Estimates from a network trained on simulations for known or invented materials:

ML-DD-RSH-CAM run on C6H4N4O3Zn (P21/c), substitutional F impurity at the O site (remark: further charges may be stable) finished: (+/0) CTL above the VBM = 2.65 eV
ML-DD-RSH-CAM run on Ag2ZnSiS4 (Pc), V on Zn's site (remark: further charges may be stable) finished: (+/0) CTL above the VBM = 1.51 eV
ML-HSE06 run on thulium indium aluminum phosphide (TmIn3Al8P12) (P1), Al vacancy (remark: further charges may be stable; 4f levels left out) finished: (+/0) CTL above the VBM = 1.07 eV
ML-HSE06 run on SrTiSiO5 (C2/c), H in an interstitial position (remark: further charges may be stable) finished: (+/0) CTL above the VBM = 3.89 eV
ML-r2SCAN+rVV10 with HSE06 band edges run on Ba2AsCeSe5 (Cmc21), As on the Ba site (remark: further charges may be stable) finished: (+/0) CTL above the VBM = 0.75 eV
ML-HSE06 run on Bi2VSe4 (C2/m), V on Bi's site (remark: further charges may be stable) finished: (+/0) CTL above the VBM = 0.05 eV
ML-r2SCAN with HSE06 band edges run on GeV2O6 (C2/m), V on Ge's site (remark: further charges may be stable) finished: (+/0) CTL above the VBM = 1.10 eV
ML-r2SCAN+rVV10 with HSE06 band edges run on cadmium telluride (CdTe) (P63mc), substitutional In impurity at the Cd site (remark: further charges may be stable) finished: (+/0) CTL above the VBM = 1.58 eV